These calculated values have been blurred a little, so none is exact

wurtzite GaN in P63mc, Ca_Ga-Fe_Ga associate by approximate HSE06 -> pair binding energy for Ca_Ga (q = 0) + Fe_Ga (q = 0) ⇌ (Ca_Ga-Fe_Ga) (q = 0) (energy released on pairing) 0.31 eV
molybdenite (MoS2) in P63/mmc, Re_Mo-Va_Mo associate by approximate HSE06 (remark: the donor level of Re_Mo is probably too deep) -> pair binding energy for EF = Ev + Eg/2 (energy released on pairing) 1.13 eV
cubic diamond (C), Al_C-B_C associate by approximate HSE06 -> pair binding energy for Al_C (q = +1) + B_C (q = -1) ⇌ (Al_C-B_C) (q = 0) (energy released on pairing) 1.9 eV
diamond cubic Si, Ga_Si-Mn_i associate by approximate HSE06 -> pair binding energy for n-type limit, EF = Ec (energy released on pairing) 0.29 eV
B3 AlAs, Va_Al-H_i associate by approximate HSE06 (remark: v_Al–H_i can rearrange into a lower defect; v_Al can rearrange into a lower defect) -> pair binding energy for Va_Al (q = -2) + H_i (q = +1) ⇌ (Va_Al-H_i) (q = -1) (energy released on pairing) 2.13 eV
wurtzite ZnO, Ag_Zn-Sn_Zn associate by approximate HSE06 -> pair binding energy for neutral defects (energy released on pairing) 2.09 eV
polar orthorhombic HfO2 in Pca21, Y_Hf-Zr_Hf associate by approximate HSE06 -> pair binding energy for Y_Hf (q = -1) + Zr_Hf (q = 0) ⇌ (Y_Hf-Zr_Hf) (q = -1) (energy released on pairing) 0.01 eV
alpha-Al2O3, Mg_Al-N_O associate by approximate HSE06 -> pair binding energy for neutral defects (energy released on pairing) 0.95 eV
diamond-cubic Ge, F_i-F_i associate by approximate HSE06 -> pair binding energy for neutral defects (energy released on pairing) 1.12 eV
zinc-blende GaSb in F-43m, Ga on Sb's site next to Zn on Ga's site by approximate HSE06 (remark: Ga_Sb(0) may not be converged) -> pair binding energy for p-type limit, EF = Ev (energy released on pairing) 0.28 eV
cubic Sc2O3 in Ia-3, Al on Sc's site next to a vacancy of Sc by approximate HSE06 (remark: the host may rearrange around Al_Sc–v_Sc(+2); the host may rearrange around v_Sc(+2); a lower state of v_Sc(+2) may be missing) -> pair binding energy for Al_Sc (q = 0) + Va_Sc (q = +2) ⇌ (Al_Sc-Va_Sc) (q = +2) (energy released on pairing) 0.64 eV
4H-SiC in P63mc, B_C-Sc_Si associate by approximate HSE06 (remark: B_C–Sc_Si can rearrange into a lower defect) -> pair binding energy for neutral defects (energy released on pairing) 1.52 eV
monoclinic ZrO2 in P21/c, F_O-La_Zr associate by approximate HSE06 (remark: the host may rearrange around F_O–La_Zr(+2); the host may rearrange around La_Zr(+1)) -> pair binding energy for F_O (q = +1) + La_Zr (q = +1) ⇌ (F_O-La_Zr) (q = +2) (energy released on pairing) -0.25 eV
CaF2 in Fm-3m, Na on Ca's site next to Na on Ca's site by approximate HSE06 -> pair binding energy for Na_Ca (q = 0) + Na_Ca (q = +1) ⇌ (Na_Ca-Na_Ca) (q = +1) (energy released on pairing) 0.52 eV
zinc-blende SiGe in F-43m, vacancy of Ge next to a vacancy of Ge, an ordered alloy by approximate HSE06 (remark: v_Ge–v_Ge(0) can rearrange into a lower defect; v_Ge(0) can rearrange into a lower defect) -> pair binding energy for neutral defects (energy released on pairing) 1.03 eV
Cu2O in Pn-3m, Zn on Cu's site next to interstitial H by approximate HSE06 -> pair binding energy for Zn_Cu (q = +1) + H_i (q = 0) ⇌ (Zn_Cu-H_i) (q = +1) (energy released on pairing) 0.1 eV
rutile GeO2 in P42/mnm, As_Ge-Va_O associate by approximate HSE06 -> pair binding energy for As_Ge (q = +1) + Va_O (q = +2) ⇌ (As_Ge-Va_O) (q = +3) (energy released on pairing) -1.31 eV
hexagonal La2O3 in P-3m1, Zr_La-O_i associate by approximate HSE06 -> pair binding energy for Zr_La (q = +1) + O_i (q = +1) ⇌ (Zr_La-O_i) (q = +2) (energy released on pairing) 0.88 eV
α-quartz SiO2 in P3221, F_O-N_O associate by approximate HSE06 (remark: F_O–N_O(+1) has rearranged away from the named sites) -> pair binding energy for F_O (q = +1) + N_O (q = 0) ⇌ (F_O-N_O) (q = +1) (energy released on pairing) 0.5 eV
beta-Si3N4 in P63/m, Hf_Si-Va_N associate by approximate HSE06 -> pair binding energy for Hf_Si (q = -1) + Va_N (q = -1) ⇌ (Hf_Si-Va_N) (q = -2) (energy released on pairing) 2.01 eV
zincblende GaAs in F-43m, H_i-H_i associate by approximate HSE06 -> pair binding energy for n-type limit, EF = Ec (energy released on pairing) 1.47 eV
monoclinic Ga2O3, Mg_Ga-N_O associate by approximate HSE06 -> pair binding energy for Mg_Ga (q = -1) + N_O (q = 0) ⇌ (Mg_Ga-N_O) (q = -1) (energy released on pairing) -0.54 eV
InGaZnO4 in P2/m, Va_In-Va_O associate, ordered alloy by approximate HSE06 -> pair binding energy for Va_In (q = -2) + Va_O (q = +2) ⇌ (Va_In-Va_O) (q = 0) (energy released on pairing) 2.49 eV
cubic Y2O3 in Ia-3, Ge_Y-Hf_Y associate by approximate HSE06 (remark: some electrons of Ge_Y(-2) may be the host's own) -> pair binding energy for Ge_Y (q = -2) + Hf_Y (q = +1) ⇌ (Ge_Y-Hf_Y) (q = -1) (energy released on pairing) 0.96 eV
zincblende BAs, C_As-C_As associate by approximate HSE06 -> pair binding energy for C_As (q = -1) + C_As (q = -1) ⇌ (C_As-C_As) (q = -2) (energy released on pairing) -0.85 eV